ML-DFT-r2SCAN predicts that the VB₂/β-Ga₂O₃(2̄01) interface has a specific interfacial energy of 0.90 J m-2. ML-r2SCAN+rVV10 with HSE06 band edges gives cubic SrZrO₃(100) with a VIr₃(100) overlayer (remark: this method failed a lab check) a Schottky barrier height for electrons of 1.51 eV. ML-DFT-r2SCAN gives orthorhombic As₃GaOs₂SbTi₁₀ (space group Amm2, #38) an elastic shear modulus of 76 GPa. ML-DFT-r2SCAN predicts that monoclinic BiSnV₄ (space group C2/m, #12) has a plasma energy of 1.94 eV. ML-DFT-r2SCAN gives La2Ni3PdBi4 (space group P-4m2) an elastic shear modulus of 27.9 GPa. ML-r2SCAN, quasi-harmonic to first order predicts that trigonal AsMgSi₂ (space group P3m1, #156) has a r²SCAN orientation-averaged coefficient of linear thermal expansion at room temperature of 6.1 ppm/K. ML-r2SCAN with HSE06 band edges predicts that an aluminum-on-silver antisite (AlAg) in rhombohedral silver aluminum oxide (space group R3̄m, #166) (remark: further charges may be stable) has a (0/-1) charge transition level above the VBM of 2.82 eV. ML-DFT-r2SCAN predicts that monoclinic Bi₈Co₃Cu₉Pr₄ (space group Cm, #8) (remark: 4f levels left out) has an estimated VBM–CBM gap of 0.00 eV. ML-r2SCAN with hybrid band edges gives the amorphous Lu₀.₇Bi₀.₃O₁.₅/4H-SiC interface (remark: a learned potential made the glass; this method failed a lab check) an electron tunneling barrier of -0.39 eV. ML-DFT-r2SCAN gives K4BrClO5 (space group Ccce) a conduction-band effective mass of 0.84 m0. ML-DFT-r2SCAN gives rhombohedral silver thioantimonite (space group R3c, #161) a r2SCAN-calculated ε_inf of 8.2. ML-r2SCAN, quasi-harmonic to first order predicts that fully lithiated graphite (C₆Li) has a r²SCAN orientation-averaged coefficient of linear thermal expansion at room temperature of 14.4 ppm/K. ML-DFT-r2SCAN gives nickel containing dissolved gold at 650 kelvin a grain-boundary segregation free energy ΔG_seg of -0.61 eV. ML-DFT-r2SCAN gives the (102) surface of Al6ZnFe2Ir3 (space group P4/mmm) a workfunction of 4.62 eV. ML-DFT-HSE06 predicts that trigonal BaO₆PtW (space group P312, #149) has an estimated VBM–CBM gap of 3.23 eV. ML-r2SCAN with hybrid band edges gives amorphous Si0.7Nd0.3O1.85 on 4H-SiC (remark: a learned potential made the glass; this method failed a lab check; 4f levels left out) an electron tunneling barrier of 2.15 eV.